Surrogate-model predictions

| crystal | space group | system | theory | remark | result |
|---|---|---|---|---|---|
| θ-Al2O3 | C2/m | P on Al's site next to S on O's site | ML-HSE06 | - | complex binding energy with E_F at the valence band's top -1.65 eV |
| Sc2O3 | Ia-3 | Fe substituting Sc and migrating via a Sc vacancy [-3], bixbyite | ML-predicted r2SCAN | - | rate-limiting migration barrier 2.37 eV |
| zinc-blende SiGe | F-43m | phosphorus on the silicon site beside silver on the silicon site, an ordered alloy | estimated HSE06 | shallow levels aren't counted | transition level above valence band (+1/0) 0.15 eV |
| low quartz (SiO2) | - | C on the O sublattice as a nearest neighbour of an extra N atom between lattice sites | ML-estimated HSE06 | shallow levels aren't counted | CBM-referenced depth of ε(+1/0) 4.25 eV |
| diamond cubic Si | Fd-3m | substitutional P on the Si sublattice next to a Na interstitial | surrogate HSE06 | - | binding energy with the Fermi level at mid-gap -0.54 eV |
| 4H-SiC | - | substitutional antimony on the silicon sublattice beside beryllium at a silicon site | ML-predicted HSE06 | - | E_B (neutral) 3.4 eV |
| monoclinic ZrO2 | - | nearest-neighbor pair of P at a Zr site and As on the O site | ML-HSE06 | - | complex binding energy with E_F at the conduction band's bottom 0.66 eV |
| zinc-blende ZnTe | - | Si on Zn's site next to interstitial C | ML-estimated HSE06 | - | pair binding energy for a Fermi level at mid-gap 1.72 eV |
| diamond (C) | - | first-neighbour pair formed by Cl at a site normally held by C and interstitial Cu | ML-estimated HSE06 | - | binding energy for all-neutral constituents 3.27 eV |
| zircon, ZrSiO4 | - | As substituting O and migrating via a O vacancy, q = +1 | ML-r2SCAN | - | activation energy for migration 2.75 eV |
| zinc-blende AlAs | - | Fe_i defect with a vacancy left by a missing As atom as its nearest neighbour | ML-predicted HSE06 | - | binding energy of the +2 complex 0.65 eV |
| tetragonal SrTiO3 | - | substitutional beryllium impurity at the titanium site next to interstitial vanadium | surrogate DFT-HSE06 | - | pair binding energy (Be_Ti^0 + vanadium_i^3+ → (Be_Ti–vanadium_i)^3+, isolated defects minus complex) 1.13 eV |
| w-AlN | - | Nb on Al's site next to interstitial Li | ML-HSE06 | shallow levels aren't counted | position of the 0/-1 level above the VBM 4.78 eV |
| Cu2O | Pn-3m | complex of rhenium in place of one copper atom and zinc substituting for copper | surrogate HSE06 | - | association energy for Re_Cu(+1) + Zn_Cu(0) → Re_Cu–Zn_Cu(+1) 0.47 eV |
| crystalline InGaZnO4, with Ga and Zn ordered in rows | - | complex of one Mn atom in place of a host In atom and one Cr atom in an interstitial position at nearest-neighbour separation | ML-estimated HSE06 | - | complex binding energy, Mn_In(+1) + Cr_i(+3) → Mn_In–Cr_i(+4) -0.25 eV |
| monoclinic HfO2 | - | nearest-neighbor pair of rhenium substituting for hafnium and a P_Hf substitution | ML-HSE06 | shallow levels aren't counted | location of ε(+1/0) above the valence band edge 3.91 eV |
| β-Si3N4 | P63/m | nearest-neighbor pair of an extra, interstitial Cr atom and C at a N site | ML-HSE06 | - | pair binding energy at total charge 0 1.44 eV |
| β-Ga2O3 | - | C on O's site next to Mo on Ga's site | surrogate HSE06 | - | binding energy (positive if they attract) (C_O(+4) + Mo_Ga(+2) → C_O–Mo_Ga(+6)) -2.24 eV |
| HfZrO4 | Pc | complex of substitutional Al on the Zr sublattice and K in place of one Hf atom, an ordered alloy | estimated HSE06 | - | binding energy (positive if they attract) (Al_Zr(-1) + K_Hf(+1) → Al_Zr–K_Hf(0)) 1.76 eV |
| YF3 | Pnma | interstitially diffusing Be in the +2 charge state, orthorhombic | ML-estimated HSE06 | - | migration enthalpy 1.09 eV |
| hafnon, HfSiO4 | - | V_Hf defect in the first coordination shell of an extra Na atom between lattice sites | surrogate HSE06 | - | charge-conserving binding energy for v_Hf(-4) + Na_i(+1) → v_Hf–Na_i(-3) 3.92 eV |
| wurtzite GaN | - | Ga at an interstitial site next to one Be atom in an interstitial position | ML-predicted HSE06 | - | binding energy when E_F lies at mid-gap -1.39 eV |
| MgO | Fm-3m | interstitial F next to interstitial vanadium (V, which isn't a vacancy) | ML-predicted HSE | shallow levels aren't counted | acceptor level (0/-) above Ev 5.99 eV |
| orthorhombic Si2N2O | - | first-neighbour pair formed by F on the N sublattice and the Nb_Si substitutional defect | estimated HSE06 | shallow levels aren't counted | +1/0 level relative to the VBM 3.6 eV |